Provenance: each value below was estimated by a machine-learned model emulating the named method, and none was calculated or measured. Some random noise has been added.

Modelling Te on the Se sublattice directly beside a single Cu atom replacing W in monolayer WSe2 (remark: all defects neutral) with surrogate HSE06, one finds that the defect-pair binding energy is 0.5 eV.
Next is Nb at an interstitial site in the first coordination shell of the Nb interstitial in wurtzite GaN (remark: all defects neutral), where surrogate HSE06 puts the pairwise binding energy at 3.03 eV.
With the surrogate HSE06 functional, the defect-defect binding energy for the first-neighbour pair formed by the B_i defect and substitutional Ti on the Zr site in monoclinic ZrO2 (remark: all defects neutral) works out to 1.7 eV.
We report the surrogate HSE06 pair binding strength (energy by which the neutral pair lies below its separate neutral constituents) for an extra W atom between lattice sites and Be at a site normally held by Ti in adjacent positions in the anatase TiO2 lattice as about 5.2 eV.
The surrogate HSE06 result for the association energy (energy released on pairing, with all species neutral) of one Sr atom in place of a host La atom immediately neighbouring As on the O sublattice in LaAlO3 (R-3c) is 0.7 eV.
At the surrogate HSE06 level, the neutral-pair binding energy for C on the Ti sublattice paired with substitutional As on the Ti site at nearest-neighbour distance in TiO2 (I41/amd) is 0.8 eV.
At the surrogate HSE06 level, the neutral-pair binding energy (positive when the pair is more stable than its separate neutral parts) for the nearest-neighbour configuration of one Ag atom in an interstitial position and Cd at a site normally held by In in zinc-blende InP is about 1.65 eV.
In this work, the neutral complex binding energy for anatase TiO2 with one Fe atom in an interstitial position sitting right next to a single C atom replacing O at the surrogate HSE06 level is about 3.5 eV.
With exchange and correlation described by surrogate HSE06, the neutral-pair binding energy for a pair of adjacent defects in InGaZnO4 (P2/m) comprising an empty O lattice site and one Si atom in place of a host Ga atom is -0.79 eV.
For the first-neighbour pair formed by Cd occupying one Ga site and vanadium on the Ga sublattice in wurtzite GaN, surrogate HSE06 gives the neutral binding energy (referenced to the two isolated neutral defects, positive if pairing is favoured) as 3.1 eV.
As for Nb at a site normally held by Zn adjacent to one Au atom in an interstitial position in zinc-blende ZnSe, the defect-pair binding energy (all species neutral, positive for attraction) with surrogate HSE06 comes out at 1.6 eV.
